# Properties predicted by machine learning (not simulated directly)

Zr2CoGa3 [No. 8] by ML-DFT-r2SCAN => density of states at the Fermi energy including spin-orbit interaction 0.43 per eV per atom
LiNd2OsO6 [P312] by ML-DFT-r2SCAN => specific heat cv at 298 K 0.34 J/g·K
NaSrCoO4 [No. 12] by ML-r²SCAN+U+rVV10 => Young's modulus of elasticity 71 GPa
TcOsSb4 [No. 10] by ML-DFT-r2SCAN => σ_abs/V for a small spherical nanoparticle in water at λ = 700–1350 nm 2.3 μm²/μm³
Sr3Sc2PtTi6 [No. 12] by ML-r²SCAN+rVV10 => reflectivity at 450 nm 49 %
K5CoO2W [No. 92] by ML-r²SCAN+rVV10 => hole eff. mass (ab plane) 9 m0
YAu5 [No. 70] by ML-DFT-r2SCAN => Poisson's ratio 0.41
Lu2MnTe4 [No. 227], for T = 300 K by ML-DFT-r2SCAN => tunnelling contribution as a percentage of thermal conductivity 4